A fitted model's guesses for possibly hypothetical materials (not first-principles results):

We ran ML-r2SCAN+rVV10 on amorphous W75K16Zr9 oxide (remark: a learned potential made the glass) and found that its formation energy is -2.38 eV/atom.
When non-crystalline B27.2Si8.6Sr3.1O61.1 is calculated with ML-r2SCAN+rVV10 (remark: a learned potential made the glass), the formation energy is -2.70 eV/atom.